Estimated by a model fitted to DFT

{"compound": "Mo(110) on top of TiO₂(001) (anatase structure)", "method": "ML-predicted r²SCAN+rVV10", "remark": "this method failed a lab check: a work of adhesion's change between two substrates", "interfacial cleavage energy [J m-2]": 2.2}